Approximate values: calculated results with some random noise added.

The hole barrier obtained with approximate r²SCAN with HSE06 band edges for PdIn on O-terminated diamond(100) (remark: this method failed its lab check) is about 2.3 eV.
The binding energy (positive if they attract) (between neutral defects) that approximate HSE assigns to the complex formed by a Na-for-Zn substitution and an O vacancy (Na_Zn–V_O) in zincite (zinc oxide) (remark: a level of Na_Zn may be missing) is 2.21 eV.
Note that the approximate HSE06 + spin-orbit coupling hole barrier from the first layer into the second for an In0.25Ga0.75As0.4375P0.5625/Ga0.3125In0.6875P heterostructure, (110) orientation, at the in-plane lattice constant of GaAs is about 0.2 eV.
Turning to Pt_i migration in corundum alumina (net charge 0) (remark: r2SCAN's barrier changed by +0.32 eV from the smaller supercell to the larger, so it may not be converged in the cell's size), the approximate HSE migration barrier (in all three dimensions) amounts to about 1.24 eV.
Here the shift of the electron barrier for the aluminum dopant occupying germanium site 2 in atomic plane 1, surrounded by 3 Ti, 2 Ge and 1 Si atoms, in sample 10 of the interface between Si0.5Ge0.5 and amorphous Ti0.50(Si,Ge)0.50 is given by approximate HSE06 (VASP, unrelaxed, k points: 2) as about 0.18 eV.
For reference, the approximate r²SCAN vacancy formation energy for the vanadium–vacancy pair moving on the Ir sublattice in fcc iridium is 1.9 eV.
Result for Se in Rh at 900 K, approximate r²SCAN level, segregation energy at the deepest site: about -1.53 eV.
For the complex formed by Si at a substitutional site and Si at a substitutional site (Si_C–Si_C) in cubic diamond (carbon), the approximate HSE binding energy (positive if they attract) (Fermi level at the valence band's top) is -2.92 eV.
In this work, the binding energy (positive if they attract) (between neutral defects) for the complex formed by Bi at a substitutional site and P at a substitutional site (Bi_Ge–P_Ge) in alpha-germanium at the approximate HSE level is 0.55 eV.
The value we adopt for the approximate r²SCAN with HSE06 band edges hole barrier of YGa2 on O-terminated diamond(110) (remark: this method failed its lab check) is about 1.1 eV.
For the activation energy of diffusion of the Mn–vacancy pair moving on the Ag sublattice in fcc silver, approximate r²SCAN yields about 1.3 eV.
We consider Cr_i migration in zincblende zinc telluride (net charge 0, unpaired electrons: 4) (remark: The search reached its limit of time before it had tried every likely hop, so a lower path is likelier than usual; In r2SCAN, at the highest saddle, a mostly filled level lies 0.15 eV above the host's conduction edge, so with that method's gap the defect may not hold this charge there; The lowest form's or the saddle's largest moves, in the smaller cell and then in HSE06, add up to over 0.8 Å, so HSE06's value is less sure), for which the approximate r²SCAN migration barrier (in all three dimensions) is 1.0 eV.
[approximate r²SCAN] The migration barrier (within the (0 0 1) plane) for W_i migration in rutile titanium dioxide (net charge +6) is about 1.4 eV.
